Wherever a method is named below, the value is a machine-learned estimate of what it would give, not a calculation or measurement. Some random noise has been added.

Evaluating the film-substrate work of separation (including relaxation, with the impurity remaining on the surface where it is more stable) for the NiAl(110)/WB(112) (α-MoB structure) junction incorporating 3.5e14 atoms/cm² of C (remark: not checked against measurements) with estimated r2SCAN gives 2.55 J/m².
The short answer is that the estimated HSE06 binding energy (neutral pair relative to its separate neutral parts, positive if bound) for an interstitial Mn atom with interstitial Co as its nearest neighbour in SiGe (F-43m) is 1.19 eV.
Estimated HSE06 | a complex of the In vacancy and an extra Au atom between lattice sites at nearest-neighbour separation in bixbyite In2O3 | complex binding energy (sum of the two neutral formation energies minus that of the neutral pair) | 5.8 eV
Applied to Mo3Ge (A15) on Ge(111) with the O interstitial at the interface (remark: an idealized interface), estimated r2SCAN gives the segregation energy (minimum dopant energy over interface sites minus its energy within the semiconductor) as -0.4 eV.
What does estimated HSE06 give for the association energy (energy released on pairing, with all species neutral) of the 1NN complex of substitutional P on the O site with substitutional Ga on the Be site in wurtzite BeO? 5.7 eV.
Evaluating the work of separation (relaxed separated slabs minus the joined interface, per unit area, with the impurity on its preferred side) for TaB(101) (CrB structure) coated with Au(001), with 6.4e14 Mn atoms per square centimetre at the boundary (remark: this method has passed no lab check, and failed one on pairs that react) with estimated r2SCAN+rVV10 gives 3.8 J/m².
The estimated HSE06 prediction for the neutral binding energy (referenced to the two isolated neutral defects, positive if pairing is favoured) of Te occupying one Se site directly beside the S_i defect in ZnSe is about 0.29 eV.
Estimated r2SCAN puts the dopant segregation energy for Li at an interstitial site at the junction of Ca5Ge3 and SiGe(001) (remark: an idealized interface) at about -0.7 eV.
Turning to a film of Sn(100) on MnP-type PtSi(111) with 9.8 O atoms per square nanometre at the interface (remark: not checked against measurements), the estimated r2SCAN interfacial work of separation amounts to about 0.44 J/m2.
The short answer is that the estimated r2SCAN relaxed work of separation (impurity left on the energetically preferred surface) for the Ti(0001)/Ga-ended Ti2GaC(0001) (211 MAX structure) interface after the addition of S at 0.86 monolayer coverage (remark: not checked against measurements) is 0.63 J/m2.
For Si (Fd-3m) containing interstitial O attached to the Se4V cluster, estimated HSE06 gives the sequential binding energy (energy with which the preformed neutral cluster holds one further neutral interstitial) as about 0.8 eV.
Evaluating the defect binding energy (pair and separate parts all uncharged, positive means bound) for one Na atom in an interstitial position as a nearest neighbour of the As-on-O substitution in SnO2 with estimated HSE06 gives about 1.6 eV.
The short answer is that the estimated HSE06 pair binding strength (energy by which the neutral pair lies below its separate neutral constituents) for a single Sn atom replacing Al directly beside the Li_i defect in AlAs (F-43m) is 0.79 eV.
Question: For Be on a host lattice site at the SiGe(110) face beneath a layer of WSi2 (MoSi2 type) (remark: an idealized interface), what is the solute segregation energy (energy with the dopant at its preferred interface site less that with it in the semiconductor) in estimated r2SCAN? Answer: -1.77 eV.
Within the estimated r2SCAN approximation, the segregation energy per atom (most stable interface position minus a position inside the semiconductor) for the FeGe (FeSi type)/Ge(110) heterointerface hosting In on the Ge sublattice (remark: an idealized interface) takes the value -0.9 eV.
